Properties predicted by machine learning for materials that may not exist (not first-principles results)

ML-DFT (r2SCAN) gives YTi3As2P2 (P-1) an imaginary part of the dielectric constant due to interband transitions at 1 eV of 23.9. ML-DFT (r2SCAN) gives Y5Fe2Ag (I4/mcm) a colour parameter L* of 78.8. ML-r²SCAN+U predicts that NiGe(BO3)2 (R-3) (for T = 300 K) has a wavenumber below which vibrational modes carry 90% of the heat current of 247 cm-1. ML-DFT (r2SCAN) gives BaSnF6 (Fm-3m) an estimated derivative of the smallest direct gap with respect to ln V of -4.21 eV. ML-DFT (r2SCAN) predicts that LaPtZn6 (P4/mmm) has a reflectivity (550 nm) of 66.3 %. ML-DFT (r2SCAN) gives Y2Ni3Si2 (C2/m) an imaginary part of the dielectric constant due to interband transitions at 0.5 eV of 53. ML-r²SCAN+SOC predicts that Li3Zn(CO3)(AsO4) (P-1) has an E_g (r2SCAN+SOC) of 4.53 eV. ML-DFT (r2SCAN) predicts that RhSnZn2 (P4/mmm) has a transverse acoustic velocity of 2.07 km s⁻¹.